# A fitted model's guesses (not calculations)

Q: What does ML-r2SCAN+rVV10 with HSE06 band edges give for the C(111) (diamond structure)–Al3Sc(111) interface?
A: The n-type barrier height is 3.88 eV.

Task: estimate the ML-r2SCAN+rVV10 with HSE06 band edges result for the YF3(001) (β-YF3 type)–Ir(111) interface.
Answer: n-type barrier height 5.06 eV

Task: estimate the ML-r2SCAN+rVV10 with HSE06 band edges result for the PbF2(111) (fluorite type)–Y(0001) interface.
Answer: n-type barrier height 1.74 eV

Task: estimate the ML-r2SCAN+rVV10 with HSE06 band edges result for the La-terminated La2SiO5(010) (X1 oxyorthosilicate type)–Cu(111) interface.
Answer: n-type barrier height 2.51 eV

Task: estimate the ML-r2SCAN+rVV10 with HSE06 band edges result for the ZrO2-terminated BaZrO3(001) (cubic perovskite type)–CuAu(101) interface.
Answer: n-type barrier height 2.00 eV

Q: What does ML-r2SCAN+rVV10 with HSE06 band edges give for Pt(001) on Sc2O3(110) (bixbyite structure)?
A: The n-type barrier height is 3.01 eV.

Q: What does ML-r2SCAN+rVV10 with HSE06 band edges give for NiAl(110) on YF3(111) (β-YF3 structure)?
A: The n-type barrier height is 3.73 eV.

Task: estimate the ML-r2SCAN+rVV10 with HSE06 band edges result for the ZnTiO3(10−14) (ilmenite type)–Na(110) interface.
Answer: n-type barrier height 0.65 eV

Q: What does ML-r2SCAN+rVV10 with HSE06 band edges give for the La2SiO5(100) (X1 oxyorthosilicate type)–Ni(111) interface?
A: The n-type barrier height is 2.82 eV.

Task: estimate the ML-r2SCAN+rVV10 with HSE06 band edges result for the SnO2-terminated BaSnO3(001) (cubic perovskite type)–In(101) interface.
Answer: n-type barrier height -0.30 eV

Q: What does ML-r2SCAN+rVV10 with HSE06 band edges give for the Al2O3(11−20) (corundum structure)–CuPd(110) interface?
A: The n-type barrier height is 3.63 eV.

Task: estimate the ML-r2SCAN+rVV10 with HSE06 band edges result for Pd(001) on MgCO3(10−14) (calcite structure).
Answer: n-type barrier height 3.13 eV

Task: estimate the ML-r2SCAN+rVV10 with HSE06 band edges result for the ZnTiO3(10−14) (ilmenite type)–Bi(0001) interface.
Answer: n-type barrier height 1.12 eV

Task: estimate the ML-r2SCAN+rVV10 with HSE06 band edges result for Bi(0001) on ZrO2(001) (tetragonal zirconia structure).
Answer: n-type barrier height 1.27 eV

Task: estimate the ML-r2SCAN+rVV10 with HSE06 band edges result for the In2O3(110) (bixbyite structure)–Al(001) interface.
Answer: n-type barrier height -0.53 eV

Task: estimate the ML-r2SCAN+rVV10 with HSE06 band edges result for the Sr-terminated SrSnO3(010) (orthorhombic perovskite type)–Rh(001) interface.
Answer: n-type barrier height 0.63 eV